Estimates, from a fitted model

ML-estimated shear modulus of CaZn2B2O6 at 300 K: 37.4 GPa

ML-estimated shear modulus of Sc2SC at 300 K: 99 GPa